ML estimates for materials that may not exist

ML-r2SCAN predicts that Pd6S (space group P4/mmm) has a shear modulus of 35.1 GPa. ML-r2SCAN+U predicts that PdPt2S6 (space group P-31m) has a shear modulus of 24.9 GPa. ML-r2SCAN predicts that BiMgCdInO6 (space group R3) has a shear modulus of 62 GPa. ML-r2SCAN+rVV10 predicts that Bi3GaS6 (space group Cmc21) has a shear modulus of 20.4 GPa.